Machine-learning estimates for known or invented materials (not simulated directly):

Sr6BiO8 (Fm-3m), Sr–Bi exchange defect, charge: 0
functional: ML-r²SCAN
energy to exchange two nearby atoms: 1.33 eV

LiCa4B3N6 (Im-3m), nitrogen on the boron site
functional: ML-r2SCAN with HSE06 band edges
remark: further charges may be stable
transition level above valence band (0/-1): 2.81 eV

SrZnAsF (P4/nmm), sulfur at the fluorine position
functional: ML-HSE
remark: further charges may be stable
transition level above valence band (0/-1): 0.19 eV

Tl2Ti5O11 (C2/m)
functional: ML-r2SCAN+U
bulk modulus: 95 GPa

NiTaNbO6 (P3)
functional: ML-r2SCANh
remark: without LO-TO splitting
highest zone-center phonon frequency: 869 cm-1

Nb4IrB4 (Immm), (103) surface
functional: an ML model of the study of adsorption in HSE06 (starting from r2SCAN's structures)
adsorption energy of H by HSE06: -1.09 eV

amorphous La0.6B0.4O1.5 on 3C-SiC
functional: ML-r2SCAN with hybrid band edges
remark: a learned potential made the glass; this method failed a lab check
electron barrier: 3.32 eV

Mg8HgZn3Te12 (P-4m2), (001) surface plane
functional: ML-r2SCAN+rVV10
surface energy: 0.43 J/m2